Estimated by a model fitted to DFT

formula & space group & system & theory & remark & result \\
\hline
cadmium telluride (CdTe) & - & S hopping between interstitial positions, q = 0 & ML-predicted DFT-r2SCAN & - & migration barrier 0.57 eV \\
ordered Hf₀.₅Zr₀.₅O₂ & Pc, #7 & (Fe_Hf + Fe_Hf) complex, chemically ordered alloy & ML-estimated DFT-HSE06 & - & binding energy (positive if they attract) (between neutral defects) 0.2 eV \\
4H-SiC & P63mc & Ga on Si's site next to interstitial Li & estimated DFT-HSE06 & - & binding energy (positive if they attract) (Fermi level at the conduction band's bottom) 0.7 eV \\
zinc-blende SiGe & F-43m & As on Si's site next to Pd on Si's site, an ordered alloy & ML-DFT-HSE06 & shallow levels aren't counted & transition level above valence band (+1/0) 0.28 eV \\
β-Si3N4 & P63/m & Ti on Si's site next to Zr on Si's site & surrogate DFT-HSE06 & shallow levels aren't counted & transition level above valence band (-1/-2) 4.7 eV \\
rutile germanium dioxide & - & (Nb_Ge + Si_O) complex & ML-predicted DFT-HSE06 & shallow levels aren't counted & transition level above valence band (+7/+5) 0.74 eV \\
gallium arsenide (GaAs) & - & (Te_As + Cᵢ) complex & ML-estimated DFT-HSE06 & shallow levels aren't counted & transition level above valence band (+1/0) 0.73 eV \\
α-SnO & P4/nmm & F on O's site next to Sc on Sn's site & surrogate DFT-HSE06 & - & binding energy (positive if they attract) (F_O(+1) + Sc_Sn(+1) → F_O–Sc_Sn(+2)) -0.05 eV \\
c-boron nitride & - & (Si_N + Mnᵢ) complex & ML-DFT-HSE06 & shallow levels aren't counted & transition level above valence band (0/-1) 5.3 eV \\
gallium nitride (GaN) & - & (Fᵢ + Oᵢ) complex & ML-predicted DFT-HSE06 & - & binding energy (positive if they attract) (F_i(-1) + O_i(0) → F_i–O_i(-1)) 0.9 eV \\
ZnS & F-43m & Zr migration by the vacancy mechanism, zinc-blende, on Zn's site, paired with a vacancy of Zn, charge 0 & ML-predicted DFT-r2SCAN & - & migration barrier 1.59 eV \\
Al2O3 & R-3c & K migration by the vacancy mechanism, corundum, on Al's site, paired with a vacancy of Al, charge -5 & ML-predicted DFT-r2SCAN & - & migration barrier 2.62 eV \\
rhombohedral perovskite lanthanum aluminate & - & (F_O + Sn_La) complex & ML-DFT-HSE06 & - & binding energy (positive if they attract) (between neutral defects) 2.08 eV \\
β-Ga2O3 & C2/m & Cl on O's site next to interstitial Li & ML-DFT-HSE06 & - & binding energy (positive if they attract) (between neutral defects) -0.35 eV \\
titanium nitride (TiN) & - & V_Ti-mediated Sr_Ti diffusion & ML-DFT-r2SCAN & - & migration barrier 3.8 eV \\
monoclinic HfO2 & P21/c & Ti on Hf's site next to interstitial Cu & ML-predicted DFT-HSE06 & - & binding energy (positive if they attract) (Ti_Hf(0) + Cu_i(+1) → Ti_Hf–Cu_i(+1)) 0.41 eV \\
silicon (Si) & - & complex formed by Na at an interstitial site and vanadium at an interstitial site & ML-estimated DFT-HSE06 & - & binding energy (positive if they attract) (Na_i(+1) + vanadium_i(0) → Na_i–vanadium_i(+1)) 0.34 eV \\
low quartz (silica) & - & (B_Si + Cuᵢ) complex & surrogate DFT-HSE06 & - & binding energy (positive if they attract) (between neutral defects) 6.24 eV \\
rhombohedral yttrium oxyfluoride & - & V_Y-mediated Ti_Y diffusion, q = -2 & ML-predicted DFT-r2SCAN & - & migration barrier 3.05 eV \\
zinc-blende ZnSe & F-43m & Ga on Zn's site next to interstitial Mn & ML-DFT-HSE06 & - & binding energy (positive if they attract) (Ga_Zn(+1) + Mn_i(+1) → Ga_Zn–Mn_i(+2)) -0.13 eV \\
aluminum nitride (AlN) & - & (Fe_Al + Li_Al) complex & estimated DFT-HSE06 & - & binding energy (positive if they attract) (Fermi level at mid-gap) 0.23 eV \\
Si2N2O & Cmc21 & In on Si's site next to interstitial Cl & ML-DFT-HSE06 & shallow levels aren't counted & transition level above valence band (-1/-2) 3.47 eV \\
baddeleyite (zirconia) & - & (Mg_Zr + Cᵢ) complex & estimated DFT-HSE06 & - & binding energy (positive if they attract) (Mg_Zr(-2) + C_i(+4) → Mg_Zr–C_i(+2)) 3.07 eV \\
bixbyite indium oxide & - & (F_O + Ta_In) complex & ML-predicted DFT-HSE06 & - & binding energy (positive if they attract) (Fermi level at mid-gap) -0.84 eV \\